Rough figures, taken from calculations and perturbed at random

With approximate HSE06, we obtain for boron migration by the interstitial mechanism in ZrO2 (P42/nmc) (tetragonal, charge +3) (remark: With this defect the whole of the smaller supercell can distort from the tetragonal structure, and fall in r2SCAN by 0.2 eV) a rate-limiting migration barrier (within the (0 0 1) plane) of 0.88 eV.